crystal; symmetry; method; result
In₂CrIr₆; P6/mmm; ML-r2SCAN; figure of merit ρλ along the optimal transport axis 12.0 ×10⁻¹⁶ Ω m²
RbN₁₀; Im3̄; ML-r2SCAN; E_CB2 − E_CB1 0.00 eV
Ca₃In₂Ni₄Sn; P3̄m1; ML-r2SCAN; ε_2^inter(0.5 eV) 63
CuV₂O₅; P1̄; ML-r2SCANh; maximum atomic magnetic moment μ_max 0.67 μ_B
CaSbO₂Br; C2/m; ML-r2SCAN+rVV10; magnetization M 0.000 μB/atom
RaYMn2O5; P4/nmm; ML-HSE06; predicted lowest direct bandgap 1.52 eV
YScO₂S; P2₁/m; ML-r2SCAN; predicted volume deformation potential of the minimum direct band gap -0.85 eV
Nb₇Ag₁₇Te₂₁Pt₂; I4₁md; ML-r2SCAN+rVV10; lowest bare plasma energy over all polarisations 0.47 eV
MoTeO₆; R3̄; ML-r2SCAN; electron Fröhlich coupling constant 1.57
C3H4Br9O3Cs; P-1; ML-r2SCAN+rVV10 shifted to the HSE06 gap; direct contribution to the absorption coefficient at 589 nm 0.0 per μm
Y₄Mg₃GaCu₄Rh₄; R3m; ML-r2SCAN; ε_2^inter(0.75 eV) 53
zircon-type TbPO₄(100) on a tetragonal BaTiO₃(100) substrate; -; ML-r2SCAN+rVV10; interface dipole (ID) 0.45 eV
CaHg₂PbO₃; C2/c; ML-r2SCAN+U; bandgap pressure coefficient α_P -123 meV/GPa
Be₃Mn₄Si₃O₁₂S; P6₃; ML-r2SCAN+U and HSE06; C11 192 GPa
Cs₃La₆Sm₃Ge₂Se₁₀; R3̄m; ML-r2SCAN+rVV10; ε_2^inter(1.25 eV) 2.82
Zr₃PtAl₃Ti₂; P6̄2m; ML-r2SCAN; R at λ = 450 nm 50.3 %
Fr₂AgCuF₆; I4/mmm; ML-r2SCAN shifted to the HSE06 gap; long-wavelength Δn 0.186
Ca₂AcPaAs₄; P2/m; ML-r2SCAN+rVV10; energy separation between the two highest valence bands 0.019 eV
MoCa₂Sc; P4/mmm; ML-r2SCAN; C33 59 GPa
MgNiCo2O6; P-1; ML-r2SCAN+U; separation between the lowest conduction band and the next one of the same spin 0.09 eV
Na₃AlF₆; Pna2₁; ML-r2SCAN; vibrational free energy F_vib at T = 298 K 21 meV atom⁻¹
MnLa2O4; Ama2; ML-r2SCAN+rVV10; volume magnetization μ_0M 0.000 T
SrCd₅Cl₁₂; C2/m; ML-r2SCAN+U+rVV10 shifted to the HSE06 gap; predicted energy difference ΔE (absorption onset minus band gap) 0.251 eV
Al₅C₃As; P6₃mc; ML-r2SCAN; electronic polarizability α_e 21.5 Å³ per formula unit